Surrogate-model predictions

- HfO2 [Pca21], C on O's site next to interstitial Cu: estimated hybrid DFT (HSE06) pairing energy for C_{O}⁰ + Cu_{i}¹⁺ → (C_{O}-Cu_{i})¹⁺ (positive = bound) 1.11 eV
- ordered Hf0.5Zr0.5O2 [Pc], substitutional Mg impurity at the Hf site paired with a substitutional Ti impurity at the Zr site (MgHf–TiZr), ordered alloy structure: ML-hybrid DFT (HSE06) (remark: shallow levels aren't counted) (1+/0) defect level above the top of the valence band 0.77 eV
- SiC [P63mc], Ti migration by the interstitial mechanism, 4H, charge 0: surrogate DFT (r2SCAN) migration barrier 2.64 eV
- zircon-type hafnium(IV) silicate, substitutional Ga impurity at the Hf site paired with a F interstitial defect (Ga_{Hf}–F_{i}): surrogate hybrid DFT (HSE06) pairing energy for Ga_{Hf}¹⁻ + F_{i}⁰ → (Ga_{Hf}-F_{i})¹⁻ (positive = bound) 0.6 eV
- cubic diamond (carbon), C self-interstitial paired with a vanadium interstitial defect: surrogate hybrid DFT (HSE06) (remark: shallow levels aren't counted) (0/1-) defect level above the top of the valence band 4.28 eV
- aluminium nitride (AlN), substitutional Mn impurity at the Al site paired with a substitutional S impurity at the N site (MnAl–SN): estimated hybrid DFT (HSE06) pairing energy for Fermi level in the middle of the gap (positive = bound) 1.03 eV
- gallium monophosphide (GaP), substitutional Zn impurity at the Ga site paired with a Co interstitial defect (Zn_{Ga}–Co_{i}): estimated hybrid DFT (HSE06) (remark: shallow levels aren't counted) (0/1-) defect level below the bottom of the conduction band 0.02 eV
- monoclinic ZrO2 [P21/c], Ag on Zr's site next to Ba on Zr's site: ML-hybrid DFT (HSE06) (remark: shallow levels aren't counted) (3-/5-) defect level below the bottom of the conduction band 2.62 eV
- zinc monoselenide (ZnSe), substitutional Li impurity at the Zn site paired with a substitutional Si impurity at the Se site (LiZn–SiSe): ML-predicted hybrid DFT (HSE06) (remark: shallow levels aren't counted) (3+/2+) defect level above the top of the valence band 0.03 eV
- sapphire (aluminum(III) oxide), substitutional C impurity at the Al site paired with a substitutional Re impurity at the Al site (CAl–ReAl): estimated hybrid DFT (HSE06) (remark: shallow levels aren't counted) (1-/3-) defect level below the bottom of the conduction band 2.28 eV
- gallium mononitride (GaN), substitutional Sr impurity at the Ga site paired with a Cu interstitial defect (Sr_{Ga}–Cu_{i}): ML-hybrid DFT (HSE06) pairing energy for Sr_{Ga}¹⁻ + Cu_{i}¹⁺ → (Sr_{Ga}-Cu_{i})⁰ (positive = bound) 0.85 eV
- CuAu-I ordered In0.5Ga0.5As, substitutional Fe impurity at the Ga site paired with a substitutional La impurity at the In site (FeGa–LaIn), ordered alloy structure: ML-predicted hybrid DFT (HSE06) pairing energy for neutral pair from neutral constituents (positive = bound) 0.07 eV